Estimated by a model fitted to DFT

{"formula": "tetragonal MoO2(101) deposited on tetragonal Fe2B(211)", "xc": "estimated r2SCAN+rVV10", "work of separation [J/m²]": 2.3}
{"formula": "tetragonal Zr2Ni(110) deposited on B2 YAg(111)", "xc": "estimated r2SCAN+rVV10", "work of separation [J/m²]": 3.31}
{"formula": "Cmcm ScGe2(010) on Fm-3m BaSe(100)", "xc": "estimated r2SCAN+rVV10", "remark": "this method failed a lab check: work of separation", "work of separation [J/m²]": 0.61}
{"formula": "orthorhombic Y3Ge4(001) deposited on orthorhombic InPO4(011)", "xc": "estimated r2SCAN+rVV10", "remark": "this method failed a lab check: work of separation", "work of separation [J/m²]": 1.89}
{"formula": "cubic GaP(110) deposited on tetragonal ThOS(001)", "xc": "estimated r2SCAN+rVV10", "work of separation [J/m²]": 0.42}
{"formula": "tetragonal Mo5Si3(110) deposited on fcc Pt(110)", "xc": "estimated r2SCAN+rVV10", "work of separation [J/m²]": 5.1}
{"formula": "Pm-3m TbMg(100) on I-42d MgGeP2(001)", "xc": "estimated r2SCAN+rVV10", "remark": "this method failed a lab check: work of separation", "work of separation [J/m²]": 2.89}
{"formula": "Fm-3m CaS(100) on Fm-3m CaSe(100)", "xc": "estimated r2SCAN+rVV10", "work of separation [J/m²]": 1.22}
{"formula": "bcc V(100) deposited on tetragonal V8N(110)", "xc": "estimated r2SCAN+rVV10", "work of separation [J/m²]": 5.25}
{"formula": "CsCl-type ThTe(111) deposited on CsCl-type NdHg(111)", "xc": "estimated r2SCAN+rVV10", "work of separation [J/m²]": 2.32}
{"formula": "cubic LaNi2(111) deposited on rhombohedral CaCO3(0001)", "xc": "estimated r2SCAN+rVV10", "remark": "this method failed a lab check: work of separation", "work of separation [J/m²]": 1.13}
{"formula": "tetragonal Hf2Ge(112) deposited on ilmenite-type CaSnO3(0001)", "xc": "estimated r2SCAN+rVV10", "remark": "this method failed a lab check: work of separation", "work of separation [J/m²]": 1.34}